Output of a DFT surrogate for materials that may not exist (not simulated directly):

We ran ML-OFR2 on Fe2 Mg1 Pt1 [F-43m, cubic] and found that its energy change from FM to the most stable non-FM ordering is 70 meV per magnetic atom.
When Ca1 Ga2 Li4 O4 Pt9 [Pbam, orthorhombic] is calculated with ML-DFT (r2SCAN), the imaginary part of the interband dielectric function at 0.75 eV is 29.6.
When Co1 O4 Rb2 Si1 [Cmc21, orthorhombic] is calculated with ML-r2SCAN+U, the phonon contribution to the Helmholtz free energy (T = 100 K) is 59.6 meV per atom.
When Ba1 O3 Pd1 [Cmcm, orthorhombic] is calculated with ML-DFT (r2SCAN), the electron effective mass along c is 1.38 m_0.
We ran ML-DFT (r2SCAN) on K2 Rh3 Te6 [C2/m, monoclinic] and found that its cell volume per atom is 30.3 Å³/atom.
When Si3Ni [Pmm2] is calculated with ML-DFT (r2SCAN), the μ_0M is 0.015 T.
We ran ML-DFT (r2SCAN) on B1 Hf2 Se1 [R-3m, rhombohedral] and found that its imaginary part of the interband dielectric function at 1.5 eV is 7.7.
We ran ML-DFT (r2SCAN) on Sr4InSnN2 [Amm2] and found that its electronic density of states at the Fermi level N(E_F) is 0.243 per eV per atom.
When Au1 In1 Y2 [P4/mmm, tetragonal] is calculated with ML-DFT (r2SCAN), the reflectivity at 550 nm is 52.2 %.
When As5 La5 Zn2 [C2/m, monoclinic] is calculated with ML-DFT (r2SCAN), the R_min at the reflectivity dip is 34.6 %.
We ran ML-r2SCAN+SOC on C7H14InNO2S2 [P21, monoclinic] and found that its conduction-band spin-splitting constant α is 0.0749 eV Å.
We ran ML-DFT (r2SCAN) on Au6 Ce2 Zn1 [C2/m, monoclinic] and found that its average interband contribution to Im(ε) in the 800–2500 nm range is 45.2.
We ran ML-DFT (r2SCAN) on C10 Ta15 Zr1 [P63/mmc, hexagonal] and found that its electrical resistivity times electron mean free path (ρ·λ) for transport along the best axis is 23.2 ×10⁻¹⁶ Ω m².
When Ca2 Mg2 Pd3 [R3m, rhombohedral] is calculated with ML-DFT (r2SCAN), the density of states at the Fermi level with spin-orbit coupling is 0.384 per eV per atom.
We ran ML-DFT (r2SCAN) on Ba1 Be1 Co1 P2 [I-4m2, tetragonal] and found that its spin polarization of the current is 34 %.
When As1 Pd1 Y1 [P-6m2, hexagonal] is calculated with ML-DFT (r2SCAN), the electronic density of states at the Fermi level N(E_F) is 0.340 per eV per atom.
When Ca1 Mg6 Zr1 [P4/mmm, tetragonal] is calculated with ML-DFT (r2SCAN), the Poisson's ratio σ is 0.248.
We ran ML-DFT (r2SCAN) on Ca2 Gd1 O6 Sb1 [Pc, monoclinic] (at 300 K) and found that its median mean free path (MFP) of heat-conducting phonons is 11.3 nm.
We ran ML-DFT (r2SCAN) on Ni1 S2 Zr1 [Pnma, orthorhombic] and found that its ρλ along the worst axis is 445 ×10⁻¹⁶ Ω m².
When Ac3Ir2Ge3 [Cmcm] is calculated with ML-DFT (r2SCAN), the ε_2 at 633 nm is 13.8.
We ran ML-DFT (r2SCAN) on Pd1 Rh4 Se1 [P4/mmm, tetragonal] and found that its real dielectric function ε_1(633 nm) is -19.5.
When bismuth(III) oxychloride (BiOCl) [P4/nmm, tetragonal] is calculated with ML-DFT (r2SCAN), the hole polaron binding energy is 135 meV.
When Ca4 Cu1 Rh1 [Pma2, orthorhombic] is calculated with ML-DFT (r2SCAN), the ρλ is 28.9 ×10⁻¹⁶ Ω m².
We ran ML-DFT (r2SCAN) on Ga9 Mo1 Ta4 Y2 [R-3m, rhombohedral] and found that its C12 is 90 GPa.